Surrogate-model predictions

Q: What does estimated r²SCAN+rVV10 give for Fm-3m Na2O (110)/Fm-3m BaTe (100)?
A: The interface separation energy is 0.5 J/m^2.

Task: estimate the estimated r²SCAN+rVV10 result for Fm-3m Pd(110) on P-421c Pd4Se(110).
Answer: interface separation energy 3.7 J/m^2

Q: What does estimated r²SCAN+rVV10 give for P-6m2 WC (10-10)/P4/mmm NbRu (111)?
A: The interface separation energy is 5.4 J/m^2.

Task: estimate the estimated r²SCAN+rVV10 result for Pnma TiB (001)/P6_3/mmc Ti (0001).
Answer: interface separation energy 5.5 J/m^2

Task: estimate the estimated r²SCAN+rVV10 result for I-42m V3S (110)/Pm-3n V3Si (100).
Answer: interface separation energy 3.9 J/m^2

Q: What does estimated r²SCAN+rVV10 give for R-3 SbI3 (0001)/Fm-3m Mg2Si (111)?
A: The interface separation energy is 0.6 J/m^2.

Q: What does estimated r²SCAN+rVV10 give for I4/mmm TaNi2 (001)/P4_2/mnm SnO2 (100) (remark: this method failed a lab check: work of separation)?
A: The interface separation energy is 3.1 J/m^2.

Task: estimate the estimated r²SCAN+rVV10 result for Fd-3m HfMo2(110) on Pm-3m TmAu(100).
Answer: interface separation energy 3.7 J/m^2

Task: estimate the estimated r²SCAN+rVV10 result for Pnma TiSi (210)/R-3m RbTbS2 (0001) (remark: this method failed a lab check: work of separation).
Answer: interface separation energy 0.3 J/m^2

Q: What does estimated r²SCAN+rVV10 give for Fm-3m LaMg3 (100)/Pm-3m LaAlO3 (110) (remark: this method failed a lab check: work of separation)?
A: The interface separation energy is 1.3 J/m^2.

Task: estimate the estimated r²SCAN+rVV10 result for Fd-3m HfW2(111) on P63/mmc Nb4AlC3(0001).
Answer: interface separation energy 6.1 J/m^2

Q: What does estimated r²SCAN+rVV10 give for P6/mmm ThNi2 (0001)/P2/c ScTaO4 (010) (remark: this method failed a lab check: work of separation)?
A: The interface separation energy is 1.2 J/m^2.

Task: estimate the estimated r²SCAN+rVV10 result for I4/mmm Ca4Sb2O(001) on P3221 SiO2(10-11).
Answer: interface separation energy 1.7 J/m^2

Task: estimate the estimated r²SCAN+rVV10 result for F-43m CuI (110)/I4/mmm Rb2HgO2 (101).
Answer: interface separation energy 0.2 J/m^2

Task: estimate the estimated r²SCAN+rVV10 result for P6/mmm CoSn(0001) on R-3m Pt3Te4(0001).
Answer: interface separation energy 1.5 J/m^2

Task: estimate the estimated r²SCAN+rVV10 result for Cmmm Nb5B6 (010)/P6_3mc GaN (10-10) (remark: this method failed a lab check: work of separation).
Answer: interface separation energy 3 J/m^2

Q: What does estimated r²SCAN+rVV10 give for Na (110) bonded to MgWO4 (010) (remark: this method failed a lab check: a work of adhesion's change between two substrates)?
A: The work of interfacial separation per unit area is 0.6 J/m^2.

Q: What does estimated r²SCAN+rVV10 give for P2_1/m MoTe2 (001)/P4_2/mnm MgF2 (101) (remark: this method failed a lab check: work of separation)?
A: The interface separation energy is 0.2 J/m^2.

Q: What does estimated r²SCAN+rVV10 give for F-43m GaP (110)/Pnma SrTa2O6 (001)?
A: The interface separation energy is 0.6 J/m^2.

Task: estimate the estimated r²SCAN+rVV10 result for Pmmn Cu3Sn (100)/Pm-3m MgAg (111).
Answer: interface separation energy 1.8 J/m^2

Task: estimate the estimated r²SCAN+rVV10 result for R-3m Pt2Te3 (0001)/Fdd2 Ba3P4 (010) (remark: this method failed a lab check: work of separation).
Answer: interface separation energy 0.5 J/m^2

Task: estimate the estimated r²SCAN+rVV10 result for P4_2/mnm IrO2 (100)/P6_3/m Sr3GaN3 (10-11) (remark: this method failed a lab check: work of separation).
Answer: interface separation energy 1.6 J/m^2

Task: estimate the estimated r²SCAN+rVV10 result for P63/mmc Zr(0001) on R-3m RbLuO2(0001) (remark: this method failed a lab check: work of separation).
Answer: interface separation energy 0.5 J/m^2

Task: estimate the estimated r²SCAN+rVV10 result for R-3m KErTe2(10-14) on Pnma Ca2Si(100).
Answer: interface separation energy 0.9 J/m^2

Task: estimate the estimated r²SCAN+rVV10 result for P6/mmm YCu5 (0001)/P4/mmm NbIr (101).
Answer: interface separation energy 4 J/m^2

Q: What does estimated r²SCAN+rVV10 give for Fm-3m Co2MnSn (100)/P4_2/mnm FeGa3 (101) (remark: this method failed a lab check: work of separation)?
A: The interface separation energy is 3.6 J/m^2.

Task: estimate the estimated r²SCAN+rVV10 result for I-4 Ni3P (100)/Fm-3m PbTe (110) (remark: this method failed a lab check: work of separation).
Answer: interface separation energy 1.5 J/m^2

Q: What does estimated r²SCAN+rVV10 give for P4_2/mnm Ti2N (111)/P-3m1 Sc2C (0001)?
A: The interface separation energy is 3 J/m^2.

Q: What does estimated r²SCAN+rVV10 give for Cmcm NiB (110)/Fd-3m TiW (100) [bcc (100)]?
A: The interface separation energy is 4.8 J/m^2.

Task: estimate the estimated r²SCAN+rVV10 result for P4_132 Ta3Al2C (100)/P2_1 HfZrO4 (001) [ferroelectric hafnia (100)] (remark: this method failed a lab check: work of separation).
Answer: interface separation energy 2.4 J/m^2

Q: What does estimated r²SCAN+rVV10 give for I4_1/amd Sn (110)/I4/mmm Sr2ZnN2 (110) (remark: this method failed a lab check: work of separation)?
A: The interface separation energy is 0.8 J/m^2.

Task: estimate the estimated r²SCAN+rVV10 result for P2_1/m HfTe3 (001)/Pm-3m Po (100).
Answer: interface separation energy 0.5 J/m^2